Surrogate-model predictions

We ran estimated r²SCAN+rVV10 on a monoclinic TaSe3(10-1)/orthorhombic K2PtS2(011) stack (remark: this method failed a lab check: work of separation) and found that its separation work is 0.4 J m-2.

We ran estimated r²SCAN+rVV10 on a tetragonal Ti5Se4(100)/cubic Au(100) stack and found that its separation work is 1.3 J m-2.

We ran estimated r²SCAN+rVV10 on a hexagonal C(0001)/monoclinic ZrS3(001) stack (remark: this method failed a lab check: work of separation) and found that its separation work is 0.3 J m-2.

We ran estimated r²SCAN+rVV10 on a cubic VH2(111)/hexagonal Zr5Si3(0001) stack and found that its separation work is 2.7 J m-2.

When an orthorhombic Ir2Si(001)/cubic TiRe(110) stack is calculated with estimated r²SCAN+rVV10, the separation work is 5.1 J m-2.

When a cubic CaF2(111)/rhombohedral Al6Ge5(11-20) stack is calculated with estimated r²SCAN+rVV10, the separation work is 0.6 J m-2.

When a hexagonal TaSi2(10-11)/monoclinic ZnWO4(010) stack is calculated with estimated r²SCAN+rVV10 (remark: this method failed a lab check: work of separation), the separation work is 1.1 J m-2.

When an orthorhombic GeS(100)/hexagonal MoSe2(0001) stack is calculated with estimated r²SCAN+rVV10, the separation work is 0.4 J m-2.

We ran estimated r²SCAN+rVV10 on a hexagonal ScTe(10-10)/tetragonal YB4(100) stack and found that its separation work is 1.1 J m-2.

We ran estimated r²SCAN+rVV10 on a tetragonal Pd4Se(110)/orthorhombic Ir2Si(001) stack and found that its separation work is 3.5 J m-2.

We ran estimated r²SCAN+rVV10 on a cubic ZrCoBi(110)/cubic CsH(100) stack and found that its separation work is 0.7 J m-2.

When an orthorhombic CuSbS2(001)/orthorhombic FeSi2(110) stack is calculated with estimated r²SCAN+rVV10, the separation work is 1.2 J m-2.

When Fm-3m Co2MnSi(111) on Fd-3m Si(111) is calculated with estimated r²SCAN+rVV10 (remark: this method failed a lab check: work of separation), the separation work is 4.8 J m-2.

When a cubic HfO2(111)/trigonal BaMg2Sb2(10-11) stack is calculated with estimated r²SCAN+rVV10, the separation work is 0.7 J m-2.

When a monoclinic Pt6Si5(001)/hexagonal Hf2S(0001) stack is calculated with estimated r²SCAN+rVV10, the separation work is 4.4 J m-2.

We ran estimated r²SCAN+rVV10 on P63/mmc TiSe(10-10) on Fddd TiSi2(111) and found that its separation work is 1.6 J m-2.

We ran estimated r²SCAN+rVV10 on a cubic Cu3Au(111)/cubic NdB6(111) stack and found that its separation work is 1.9 J m-2.

When Hf(0001) on YB-ended YB2(11−21) (aluminium diboride structure) is calculated with estimated r²SCAN+rVV10 (remark: this method has passed no lab check, and failed one on pairs that react), the ideal work of separation (W_sep) is 3.7 J m-2.

We ran estimated r²SCAN+rVV10 on Fm-3m NaF(100) on I4/mmm Ca4P2O(001) and found that its separation work is 0.7 J m-2.

We ran estimated r²SCAN+rVV10 on a hexagonal LaZn5(10-10)/monoclinic LaNbO4(110) stack (remark: this method failed a lab check: work of separation) and found that its separation work is 1 J m-2.

When a hexagonal AlB2(0001)/cubic Rb2S(110) stack is calculated with estimated r²SCAN+rVV10 (remark: this method failed a lab check: work of separation), the separation work is 0.9 J m-2.

When Pm-3m NiAl(110) on F-43m ZnSe(110) is calculated with estimated r²SCAN+rVV10 (remark: this method failed a lab check: work of separation), the separation work is 0.9 J m-2.

We ran estimated r²SCAN+rVV10 on P-6m2 WC(10-10) on I4/mcm W2B(211) and found that its separation work is 5.4 J m-2.

When a cubic YH2(111)/rhombohedral Cs2O(0001) stack is calculated with estimated r²SCAN+rVV10 (remark: this method failed a lab check: work of separation), the separation work is 0.3 J m-2.

We ran estimated r²SCAN+rVV10 on a hexagonal RhTe(10-10)/tetragonal Pt2Si(101) stack and found that its separation work is 1.3 J m-2.

When an orthorhombic Cr3C(010)/orthorhombic TcP3(100) stack is calculated with estimated r²SCAN+rVV10 (remark: this method failed a lab check: work of separation), the separation work is 4.6 J m-2.

When a hexagonal Hf(0001)/cubic NiAl(111) stack is calculated with estimated r²SCAN+rVV10, the separation work is 4.3 J m-2.

When a cubic Nb3Al2C(100)/tetragonal AuI(001) stack is calculated with estimated r²SCAN+rVV10 (remark: this method failed a lab check: work of separation), the separation work is 1.2 J m-2.

We ran estimated r²SCAN+rVV10 on an orthorhombic ZrSi2(001)/hexagonal PdTe(0001) stack and found that its separation work is 2.6 J m-2.

When a cubic Nb3Al2C(110)/tetragonal Ta5Ge3(110) stack is calculated with estimated r²SCAN+rVV10, the separation work is 4.4 J m-2.

We ran estimated r²SCAN+rVV10 on an orthorhombic HfSi(210)/tetragonal BaHBr(001) stack (remark: this method failed a lab check: work of separation) and found that its separation work is 0.4 J m-2.

We ran estimated r²SCAN+rVV10 on an orthorhombic PdS2(001)/monoclinic Ca3WO6(001) stack and found that its separation work is 0.7 J m-2.